# Values estimated by a neural network for possibly hypothetical materials (not simulated directly)

Compound	Functional	Remark	Interfacial work of separation [J/m^2]
orthorhombic ScAlN₂(110) [wurtzite (10-10)] on top of fluorite CaF₂(110)	ML-r2SCAN+rVV10	this method failed a lab check	1.4
Pm-3m ThRh3(110) on Fd-3m Si(110)	ML-r2SCAN+rVV10	this method failed a lab check	4.7